Throughout this document, values are a machine-learned model's estimates of what the named functional would produce, not calculations or measurements. Some random noise has been added.

The predicted interstitial binding energy (relative to the existing neutral cluster and a distant neutral interstitial, positive if bound) for an extra Pt atom between lattice sites added to the vacancy-centred BeV cluster in silicon, using ML-predicted HSE06, is 4.72 eV.
The ML-predicted HSE06 prediction for the pairwise binding energy of a single Ni atom replacing Si and a single Be atom replacing Si side by side in silicon (remark: all defects neutral) is about 0.1 eV.
[ML-predicted HSE06] The pair dissociation energy (energy needed to split the neutral pair into isolated neutral defects) for the Cd_Ge substitutional defect next to a single vacancy in Ge (Fd-3m) is 1.9 eV.
Entry for H at a site normally held by P in the first coordination shell of a single Cl atom replacing P in zinc-blende GaP (remark: all defects neutral): ML-predicted HSE06 binding energy = about 2.3 eV.
In the case of the Zr_Ga substitutional defect and the Au_Ga substitutional defect on neighbouring sites in zinc-blende GaAs (remark: all defects neutral), the defect-defect binding energy from ML-predicted HSE06 is 1.4 eV.
For Cd(0001) on M′-fergusonite-type YTaO4(-111) with an amount of B equivalent to 1/2 ML where the two meet (remark: this method failed a lab check: a work of adhesion's change between two substrates), the interfacial work of separation (both surfaces relaxed, impurity retained by the one that binds it more strongly) expected from ML-predicted r2SCAN+rVV10 is about 0.74 J/m2.
In the case of SiGe, ordered as zinc blende (the real alloy is random) containing a single Sn atom replacing Si and Co substituting for Si as nearest neighbours, the pairing energy (isolated neutral defects minus neutral pair, positive if bound) from ML-predicted HSE06 is -0.3 eV.
As for Cd(0001) bonded to HfO2(110) (polar orthorhombic hafnia structure) with F at a dose of 6.2e14 cm^-2 in between (remark: not checked against measurements), the relaxed film-substrate work of separation with ML-predicted r2SCAN comes out at about 1.9 J/m2.
What does ML-predicted HSE06 give for the trapping energy (energy released when the neutral cluster binds one more neutral interstitial) of Ag at an interstitial site held at a monovacancy with four Zn substituted in its first shell in germanium? 2.8 eV.
In this work, the neutral complex binding energy for the Sc-on-B substitution directly beside S occupying one As site in zinc-blende BAs at the ML-predicted HSE06 level is 1.38 eV.
The ML-predicted HSE06 number for the binding energy (separated minus paired, all defects neutral) of a single B interstitial adjacent to the Ta_Ga substitutional defect in GaP is 2.09 eV.
What does ML-predicted r2SCAN give for the relaxed interfacial work of separation of a film of Cu(001) on valentinite-type Sb2O3(100) with 9.0e14 P atoms per square centimetre at the interface (remark: not checked against measurements)? 0.0 J/m2.
The bulk-to-interface segregation energy that ML-predicted r2SCAN assigns to the NiP/Si(110) interface with a single Na interstitial (remark: an idealized interface) is -2.3 eV.
